Estimated by a model fitted to DFT

SiC in F-43m, Bi migration by the vacancy mechanism, 3C, on Si's site, paired with a vacancy of Si, charge +1 / surrogate r2SCAN / migration barrier 6.49 eV